This document contains no calculations or measurements, only machine-learned estimates of what each named method would give. Some random noise has been added.

In ML-estimated hybrid DFT (HSE06), the pairing energy (neutral defects, positive = bound) associated with the Co–Ru complex (Co_Si–Ru_i) in zircon-type ZrSiO4 is 5.00 eV.
The ML-estimated hybrid DFT (HSE06) functional places the complex binding energy for neutral defects (positive means attraction) for substitutional Mo next to substitutional P (Mo_Ge–P_Ge) in diamond-cubic Ge (Fd-3m) at about 1.7 eV.
What does ML-estimated r2SCAN+rVV10 give for the relaxed work of adhesion of the Na(110)/ZrO2(101) (tetragonal zirconia structure) interface with carbon at an areal density of 3.5 nm^-2 (remark: this method failed a lab check: a work of adhesion's change between two substrates)? about 0.59 J/m^2.
At the ML-estimated hybrid DFT (HSE06) level, the binding energy of the complex (neutral pair from neutral constituents, positive means attraction) for Ag_i–Au_i in tungstenite (tungsten(IV) sulfide) (P63/mmc) is 0.9 eV.
Q: What is the ML-estimated DFT (r2SCAN) segregation energy (energy change on moving the dopant from inside the semiconductor to its most stable interface site) for substitutional sulfur on the Si site at the NbPt2 (relaxed from COD 1523673)/Si(111) interface (remark: an idealized interface)? A: -2.22 eV.
Method: ML-estimated DFT (r2SCAN); property: dopant segregation energy (best interface site relative to the semiconductor interior, negative if the interface is preferred); structure: the Mg_Ge substitutional defect at the interface between Pd2Ge and Ge(111) (remark: an idealized interface); value: -1.98 eV.
The ML-estimated r2SCAN+rVV10 data give the relaxed separation work for Ag(001) on Ta-terminated Ta2AlC(0001) (211 MAX type) with nitrogen at an areal density of 5.1 nm^-2 between them (remark: this method has passed no lab check, and failed one on pairs that react) as 1.72 J/m^2.
If ML-estimated r2SCAN+rVV10 is used for the Ru(0001)/PbO(001) (litharge type) junction incorporating oxygen at a dose of 3.2e14 cm^-2 (remark: this method failed a lab check: a work of adhesion's change between two substrates), the resulting relaxed interfacial work of separation is about 0.9 J/m^2.
The predicted Eb for neutral defects (positive means attraction) for a hafnium–molybdenum defect pair (HfGe–MoGe) in Ge, using ML-estimated hybrid DFT (HSE06), is about 1.4 eV.
The table lists the ML-estimated DFT (r2SCAN) segregation energy (final minus initial energy as the dopant leaves the semiconductor interior for the best interface site) for the YSn3/SiGe(001) heterointerface hosting scandium at an interstitial site (remark: an idealized interface) as -2.07 eV.
The ML-estimated hybrid DFT (HSE06) result for the defect-pair binding energy of carbon substituting for W in the first coordination shell of titanium occupying one W site in monolayer WS2 (remark: all defects neutral) is about 1.06 eV.
ML-estimated DFT (r2SCAN) | an interface between Y2In and Si(001) containing a single phosphorus atom replacing Si (remark: an idealized interface) | segregation energy per dopant atom | about -1.84 eV
